| crystal | symmetry | theory | result |
|---|---|---|---|
| Sr3Sc5TiAl6Cu15 | Pm | ML-DFT (r2SCAN) | T_Debye 354 K |
| Ag3AsS4 (silver thioarsenate) | #31 | ML-DFT (r2SCAN) | ρ 4.83 g cm⁻³ |
| PdHfS4 | #12 | ML-r2SCAN+rVV10 | E-modulus 59 GPa |
| Se8H26Br6O4S4Te | P-1 | ML-r2SCAN with spin–orbit coupling | CB spin splitting 0.0 meV |